According to ML-r2SCAN+rVV10 with HSE06 band edges, P63/mcm Zr5Al3C(0001) on P4/nmm LaCuOSe(101), fit 2 (remark: this method failed a lab check) has a hole barrier of 1.5 eV. According to ML-r2SCAN+rVV10 with HSE06 band edges, a film of Ta3AlC2(0001) on barium ditelluride (112) (remark: this method failed a lab check) has a hole barrier of 0.5 eV. According to ML-r2SCAN+rVV10 with HSE06 band edges, a film of β-W(100) on cubic gallium nitride (110) (remark: this method failed a lab check) has a hole barrier of 2.3 eV. At the ML-r2SCAN+rVV10 with HSE06 band edges level, Cmmm Ta5B6(010) on R-3m Sr3P2O8(0001) (remark: this method failed a lab check) shows a hole barrier of 3.2 eV. According to ML-r2SCAN+rVV10 with HSE06 band edges, a film of tungsten monoboride (001) on CaSnF6(01-12) (remark: this method failed a lab check) has a hole barrier of 6.8 eV. According to ML-r2SCAN+rVV10 with HSE06 band edges, a film of yttrium monosilicide (111) on indium oxyfluoride (101) (remark: this method failed a lab check) has a hole barrier of 3.6 eV. At the ML-r2SCAN+rVV10 with HSE06 band edges level, Pm-3m Ba3SnO(110) on Pbcn Rh2S3(100) (remark: this method failed a lab check) shows a hole barrier of 0.6 eV. According to ML-r2SCAN+rVV10 with HSE06 band edges, a film of titanium digermanide (010) on aluminum nitride (11-20) (remark: this method failed a lab check) has a hole barrier of 3.1 eV.